Task: estimate the ML-r²SCAN result for ScMgAu2Ga2 (P-3m1).
Answer: bulk modulus 97 GPa

Task: estimate the ML-r²SCAN result for LaPtAuIn2 (P4/nmm).
Answer: plasma frequency 4.5 eV

Task: estimate the ML-r²SCAN result for the Pt7Cu–ZnO(0001) interface.
Answer: interface energy 1.4 J/m²

Task: estimate the ML-r2SCAN+U result for La2PuO6(0 1 0) surface (Immm).
Answer: ionization potential 5.6 eV

Task: estimate the ML-r²SCAN result for Na2Cu(RuO4)2·6H2O (P21/c).
Answer: energy of formation -1.2 eV per atom

Q: What does ML-r²SCAN give for Mo2C on ZnS(001)?
A: The interface energy is 1.5 J/m².

Task: estimate the ML-vdW-DF3-opt2 result for Mo7Te2S12 (Cm).
Answer: energy of formation -0.8 eV per atom

Q: What does ML-r²SCAN give for Au/Ga site exchange in AuGa2 (P4/mmm) (charge: 0)?
A: The energy to exchange two nearby atoms is 0.8 eV.